Cr5ScAu6 in Immm, no. 71; ML-r²SCAN; ε″ (interband, 5 eV): 6.95
Ba(XeF2)4(AsF6)2 in P21, no. 4; ML-r²SCAN+rVV10 shifted to the HSE06 gap; long-wavelength refractive index: 1.560
BaSr2Mg2Ge2 in R-3m, no. 166; ML-r²SCAN; reflectance at a wavelength of 550 nm: 44.5 %
BaNiAs2O7 in P-1; ML-r²SCAN+U shifted to the HSE06 gap; long-wavelength refractive index: 1.78
Tl2S3 in P21/c, no. 14, sulfur interstitial, in the growth that favours it most; ML-r²SCAN+rVV10 with HSE06 band edges (remark: further charges may be stable); ΔE_f(q = +1) with the Fermi energy at the VBM: 0.53 eV
Gd2Co2Hg in Cmmm, no. 65; ML-r²SCAN; ε″ (interband, 1.5 eV): 21.8
Li3P in Cmcm, no. 63; ML-r²SCAN; lattice vibrational free energy at 600 K: -62 meV atom⁻¹
Sr2MgCu3As4 in P-4m2, no. 115; ML-r²SCAN+rVV10; volume: 19.5 Å3/atom
Sc2MnGeO4 in Pmn21, no. 31; ML-r²SCAN shifted to the HSE06 gap; Δn (long-wavelength limit): 0.168
Sc4P2SnGe4 in C2/m, no. 12; ML-r²SCAN; spectral width of the hyperbolic regime: 0.000 eV
Lu9Mg3Al4As9Rh3 in P-3; ML-r²SCAN; ε″ (interband, 1.25 eV): 14.7
Y3Ir3Zn in Cmcm, no. 63; ML-r²SCAN; L*: 75.8